Li2BeGeS4 (P312), S on Ge's site / ML-r²SCAN with HSE06 band edges (remark: further charges may be stable) / (0/-1) acceptor level above the valence band: 2.25 eV
SrYF₅ (C2/c, No. 15), vanadium at the Y position / ML-HSE06 hybrid DFT (remark: further charges may be stable) / (0/-1) acceptor level above the valence band: 6.16 eV